Estimated by a model fitted to DFT

| Formula | Theory | Remark | Work of separation [J/m²] |
|---|---|---|---|
| VNi3 (001)/K2PtCl4 (001) stack | ML-predicted r²SCAN+rVV10 | this method failed a lab check: work of separation | 0.31 |
| Ag3Sn (001)/SnO (001) stack | ML-predicted r²SCAN+rVV10 | this method failed a lab check: work of separation | 0.5 |
| Fd-3m HfMo2(110) on Fm-3m CeO2(110) | ML-predicted r²SCAN+rVV10 | this method failed a lab check: work of separation | 3.49 |
| MoP (10-10)/SnO2 (100) stack | ML-predicted r²SCAN+rVV10 | this method failed a lab check: work of separation | 1.09 |
| Fm-3m Ni(100) on P63/mmc BaAgP(10-10) | ML-predicted r²SCAN+rVV10 | this method failed a lab check: work of separation | 2.17 |
| Tm (0001)/BaAg2 (112) stack | ML-predicted r²SCAN+rVV10 | - | 1.95 |
| Pm-3m ErMg(110) on I-42d CaGeN2(110) | ML-predicted r²SCAN+rVV10 | this method failed a lab check: work of separation | 2.39 |
| Ca4Bi2O (001)/K2S3 (010) stack | ML-predicted r²SCAN+rVV10 | - | 0.5 |
| Pm-3m Ni3Ge(100) on P63/mmc Lu(10-10) | ML-predicted r²SCAN+rVV10 | - | 4.56 |
| Dy2O2Te (101)/CaF2 (111) stack | ML-predicted r²SCAN+rVV10 | - | 0.71 |
| Y2C3 (110)/ZnTe (110) stack | ML-predicted r²SCAN+rVV10 | this method failed a lab check: work of separation | 1.44 |
| La (111)/wolframite-type InTaO4 (010) | ML-predicted r²SCAN+rVV10 | this method failed a lab check: a work of adhesion's change between two substrates | 2.77 |